Estimated by a model fitted to DFT

At the ML-estimated HSE06 level, the O_N-K_i pair in beta-Si3N4 (P63/m) shows a binding energy with the Fermi level at mid-gap of -0.63 eV.